Learned estimates of DFT results for possibly hypothetical materials (not simulated directly):

| compound | theory | remark | hole barrier from the first layer into the second [eV] |
|---|---|---|---|
| Ca₀.₅Ba₀.₅TiO₃–NaTaO₃ heterointerface on a (001) K₀.₅Ag₀.₅TaO₃ substrate | an ML model of a dielectric-dependent hybrid + spin-orbit coupling | this method failed a lab check | 0.39 |
| β-Al0.25Ga1.75O3/β-Ga2O3 on β-Al1.25Ga0.75O3(−201) | an ML model of a dielectric-dependent hybrid + spin-orbit coupling | this method failed a lab check | -0.03 |
| SrSnO₃–LaYO₃ heterointerface on a (001) YLuO₃ substrate | an ML model of a dielectric-dependent hybrid + spin-orbit coupling | this method failed a lab check | -0.67 |
| SrHfO₃–Ba₀.₅Ca₀.₅Sn₀.₂₅Ge₀.₇₅O₃ heterointerface on a (001) LaAlO₃ substrate | an ML model of a dielectric-dependent hybrid + spin-orbit coupling | this method failed a lab check | 0.00 |
| β-Ga₁.₇₅In₀.₂₅O₃–β-Al₁.₂₅In₀.₂₅Ga₀.₅O₃ heterointerface on a (010) β-Al₁.₂₅Ga₀.₇₅O₃ substrate | an ML model of a dielectric-dependent hybrid + spin-orbit coupling | this method failed a lab check | 0.15 |
| NaTaO₃–Ba₀.₅Sr₀.₅Zr₀.₂₅Hf₀.₇₅O₃ heterointerface on a (001) AgTaO₃ substrate | an ML model of a dielectric-dependent hybrid + spin-orbit coupling | this method failed a lab check | 0.10 |
| BaTiO₃–LaLu₀.₅Sc₀.₅O₃ heterointerface on a (001) La₀.₅Y₀.₅Al₀.₂₅Lu₀.₇₅O₃ substrate | an ML model of a dielectric-dependent hybrid + spin-orbit coupling | this method failed a lab check | 0.06 |
| SrGeO₃–PbSnO₃ heterointerface on a (001) LSAT substrate | an ML model of a dielectric-dependent hybrid + spin-orbit coupling | this method failed a lab check | -0.57 |
| β-Al1.25Ga0.75O3/β-Al0.75Ga1.25O3 on β-AlGaO3(010) | an ML model of a dielectric-dependent hybrid + spin-orbit coupling | this method failed a lab check | -0.10 |
| Ba0.5Ca0.5Sn0.5Ti0.5O3/SrHf0.25Ti0.75O3 on GdScO3(001) | an ML model of a dielectric-dependent hybrid + spin-orbit coupling | this method failed a lab check | -0.38 |
| YScO₃–BaGe₀.₇₅Sn₀.₂₅O₃ heterointerface on a (001) PrScO₃ substrate | an ML model of a dielectric-dependent hybrid + spin-orbit coupling | this method failed a lab check | 0.03 |
| β-Ga₁.₅In₀.₅O₃–β-Ga₁.₅Al₀.₅O₃ heterointerface on a (2̄01) β-Al₁.₂₅In₀.₅Ga₀.₂₅O₃ substrate | an ML model of a dielectric-dependent hybrid + spin-orbit coupling | this method failed a lab check | 0.27 |
| β-Al0.25In0.25Ga1.5O3/β-Al1.25Ga0.75O3 on β-Al1.5In0.5O3(010) | an ML model of a dielectric-dependent hybrid + spin-orbit coupling | this method failed a lab check | 0.09 |
| K0.5Ag0.5NbO3/SrGeO3 on CaZrO3(001) | an ML model of a dielectric-dependent hybrid + spin-orbit coupling | this method failed a lab check | 0.19 |
| Ag₀.₅K₀.₅TaO₃–BaTiO₃ heterointerface on a (001) LaScO₃ substrate | an ML model of a dielectric-dependent hybrid + spin-orbit coupling | this method failed a lab check | -0.11 |
| β-In₀.₅Al₀.₅GaO₃–β-AlGaO₃ heterointerface on a (001) β-Ga₂O₃ substrate | an ML model of a dielectric-dependent hybrid + spin-orbit coupling | this method failed a lab check | 0.34 |
| KSb₀.₅Ta₀.₅O₃–YLuO₃ heterointerface on a (001) Ba₀.₅Pb₀.₅SnO₃ substrate | an ML model of a dielectric-dependent hybrid + spin-orbit coupling | this method failed a lab check | -0.55 |
| SrHf₀.₇₅Zr₀.₂₅O₃–KNbO₃ heterointerface on a (001) SrTiO₃ substrate | an ML model of a dielectric-dependent hybrid + spin-orbit coupling | this method failed a lab check | -0.27 |
| SrSnO3/PbZr0.75Sn0.25O3 on CaZr0.5Ge0.5O3(001) | an ML model of a dielectric-dependent hybrid + spin-orbit coupling | this method failed a lab check | -1.55 |
| BaTiO₃–SrTi₀.₇₅Sn₀.₂₅O₃ heterointerface on a (001) SrTiO₃ substrate | an ML model of a dielectric-dependent hybrid + spin-orbit coupling | this method failed a lab check | 0.42 |
| KTaO3/SrSnO3 on SrTiO3(001) | an ML model of a dielectric-dependent hybrid + spin-orbit coupling | this method failed a lab check | 0.40 |
| β-In0.25Ga1.75O3/β-In0.5Ga1.5O3 on β-Al0.25In0.25Ga1.5O3(010) | an ML model of a dielectric-dependent hybrid + spin-orbit coupling | this method failed a lab check | -0.07 |
| LaAl0.5In0.5O3/Sr0.5Ca0.5ZrO3 on NaSbO3(001) | an ML model of a dielectric-dependent hybrid + spin-orbit coupling | this method failed a lab check | 0.39 |
| β-Al1.25Ga0.75O3/β-Al1.5Ga0.5O3 on β-Ga2O3(010) | an ML model of a dielectric-dependent hybrid + spin-orbit coupling | this method failed a lab check | 0.07 |